Calculated results with some random noise added

approximate HSE06 gives the first-neighbour pair formed by a single Ti atom replacing Al and Li on the Al sublattice in wurtzite AlN a CBM-referenced depth of ε(0/-1) of 4.41 eV.

approximate HSE06 gives the first-neighbour pair formed by F substituting for O and N at a site normally held by O in zircon (ZrSiO4) (remark: F_O–N_O(+5) may not be converged; the host may rearrange around F_O–N_O(+5)) a CBM-referenced depth of ε(+5/+2) of 5.46 eV.

approximate HSE06 predicts that Sc in place of one Zr atom in monoclinic ZrO2 (remark: the host may rearrange around Sc_Zr(+1)) has a transition level below conduction band (+1/0) of 5.46 eV.

approximate HSE06 gives a complex of F at an O site and Y replacing a Zr atom in HfZrO4 in Pc (an ordered alloy) a E_C − ε(+1/0) of 5.44 eV.

approximate HSE06 gives a nearest-neighbor pair of an O vacancy and a vacancy on the O site in hafnon, HfSiO4 a charge transition level (-3/-4) below the conduction band minimum of 0.51 eV.

approximate HSE06 predicts that the Sc_Hf-Ti_Hf complex in monoclinic HfO2 in P21/c (remark: the host may rearrange around Sc_Hf–Ti_Hf(+1)) has a transition level below conduction band (+2/+1) of 5.45 eV.

approximate HSE06 gives O on the S sublattice immediately neighbouring Re at a site normally held by Mo in bulk 2H-MoS2 (remark: at or just beyond a band edge in HSE06) a 0/-1 transition level relative to the CBM (downward) of 0.32 eV.

approximate HSE06 gives N substituting for Si paired with interstitial Ni in diamond cubic Si in Fd-3m (remark: the host may rearrange around N_Si–Ni_i(0); the host may rearrange around N_Si–Ni_i(-1)) a 0/-1 thermodynamic level below the CBM of 1.53 eV.